Ga2SiTe5(100) slab [No. 20] / ML-r2SCAN+rVV10 / ionization potential (IP) 5.16 eV
ordered Na1.5Li0.5ZrS3 [No. 12] / ML-r2SCAN / effective mass of holes 1.00 m0
Ge0.13As0.47Te0.37Se0.03 glass / ML-r2SCAN+D3 (remark: a learned potential made the glass) / formation energy 0.10 eV/atom
TiN(001) bonded to CeO2(110) (fluorite structure) / ML-r2SCAN+rVV10 with HSE06 band edges / n-type Schottky barrier height 0.72 eV
P63/mmc YCuO2(10-10) on P21/c CaTiSiO5(100) / ML-r2SCAN+rVV10 (remark: this method failed a lab check) / work of separation per unit area 1.00 J/m2
Ag2HgZnBr4 [I-42m] / ML-HSE06 / ε∞ 4.07
CrOs2Sc2V(11-2) slab [No. 11] / ML-PBEsol / work function Φ 4.07 eV
Tc3W on amorphous Al2O3 / ML-r2SCAN (remark: a learned potential made the glass) / work of separation with slabs frozen at the interface geometry 2.22 J/m2
In4Sb3Se(111) slab [No. 139] / ML-RPBE / E_ads of OH (RPBE) 0.24 eV
Y4RhSb [C2/c] / ML-r2SCAN / ħω_p 1.80 eV
Ta4Bi [I4/mmm] / ML-HSE06 / predicted VBM–CBM gap 0.00 eV
K2Na5Tl5C12O24 [P2/m] / ML-r2SCAN+rVV10 / formation energy per atom -1.47 eV/atom
CuKMgO4Ra [No. 227] / ML-r2SCAN+U / shear modulus of elasticity 43.6 GPa
La2PdP [Cmcm] / ML-r2SCAN+rVV10 / formation energy per atom -1.28 eV/atom
CsAgTiSe2S [P21/m] / ML-r2SCAN+rVV10 / predicted VBM–CBM gap 0.44 eV
MoOs4Si2Sn [No. 140] / ML-r2SCAN / formation energy per atom -0.01 eV/atom
PtReTaZn [No. 139] / ML-r2SCAN / formation energy per atom -0.39 eV/atom
La4ZrAlInGa [P1] / ML-r2SCAN / shear modulus of elasticity 22.7 GPa
AsO5V [No. 9] / ML-r2SCAN / ε∞ 4.00
Lu4Si8Rh3C2N9 [P21/c] / ML-r2SCAN / bulk modulus 198 GPa
B2O3 [No. 13], oxygen diffusion via vacancies, ion charge: -2, path: the easiest / ML-r2SCAN on a learned potential's paths / migration energy ΔEm 1.34 eV
Ge0.28As0.15Se0.57 glass / ML-r2SCAN+D3 (remark: a learned potential made the glass) / predicted bandgap without tail states 1.60 eV
amorphous Si50Mg25B16Al9 oxynitride with 45% N / ML-r2SCAN+rVV10 (remark: a learned potential made the glass) / ρ 2.73 g/cm3
Ge2PtRh(100) slab [No. 12] / ML-RPBE / RPBE ΔE_ads(*O) 0.98 eV